Estimated by a model fitted to DFT

cubic BAs, Ga on B's site next to Si on As's site by ML-predicted HSE06 -> binding energy, neutral complex from neutral partners 0.05 eV
InGaZnO4, P_i [+1], ordered crystalline by ML-predicted r2SCAN -> activation energy for migration 1.11 eV
diamond cubic Si (space group Fd-3m), La on the Si site paired with a Mn_i interstitial by ML-HSE06 (remark: shallow levels aren't counted) -> +2/+1 level below the conduction band minimum 0.92 eV
anatase TiO2, Mg on Ti's site next to Sr on Ti's site by ML-HSE06 -> binding energy when E_F lies at the host's own trapped hole's level -0.08 eV